Neither calculated nor measured, every value below is a machine-learned model's estimate of what the named method would find. Some random noise has been added.

Our ML-estimated HSE06 estimate of the neutral binding energy (referenced to the two isolated neutral defects, positive if pairing is favoured) for a pair of adjacent defects in SiGe comprising W occupying one Ge site and S occupying one Si site is about 2.09 eV.
ML-estimated HSE06 | Pt on the Ge sublattice and an extra Sc atom between lattice sites on neighbouring sites in SiGe | neutral-pair binding energy (positive when the pair is more stable than its separate neutral parts) | 1.72 eV
This section concerns the N interstitial immediately neighbouring the Sr-on-Si substitution in Si, whose defect-pair binding energy (all species neutral, positive for attraction) in ML-estimated HSE06 is 2.2 eV.
We consider a vacancy decorated with one Mg and three P on adjacent substitutional sites in Si (Fd-3m), for which the ML-estimated HSE06 overall cluster binding energy (all species neutral, positive when more stable than the fully separated parts) is about 7.77 eV.
The table lists the ML-estimated HSE06 stepwise interstitial binding energy for an extra Co atom between lattice sites trapped by a vacancy with four C on neighbouring lattice sites in Si (Fd-3m) (remark: all defects neutral) as about 1.0 eV.
With exchange and correlation described by ML-estimated HSE06, the binding energy (separated minus paired, all defects neutral) for silicon with Na on a host lattice site sitting right next to a single vacancy is 2.6 eV.
Estimated trapping energy (energy released when the neutral cluster binds one more neutral interstitial) for the complex formed when an extra Pt atom between lattice sites joins the vacancy-dopant cluster Te3V in Si (ML-estimated HSE06): 1.3 eV.
ML-estimated HSE06 | a defect pair in silicon with Te at a site normally held by Si next to interstitial Co | defect binding energy (pair and separate parts all uncharged, positive means bound) | 0.4 eV
We consider a substitutional Ta atom next to the S-on-Ge substitution in Ge (Fd-3m), for which the ML-estimated HSE06 binding energy (separated minus paired, all defects neutral) is 1.1 eV.
Using ML-estimated HSE06, we find that the neutral-pair binding energy for Co substituting for Si directly beside a monovacancy in Si (Fd-3m) is 2.3 eV.
For the neutral-interstitial binding energy of an extra O atom between lattice sites held at a vacancy with two Be on neighbouring lattice sites in germanium, ML-estimated HSE06 yields 3.5 eV.
